Estimated by a model fitted to DFT

According to estimated r2SCAN+rVV10, Pm-3m Cu3Au(111) on Fd-3m Ge(111) (remark: this method failed a lab check: work of separation) has a work of separation of 2.23 J/m².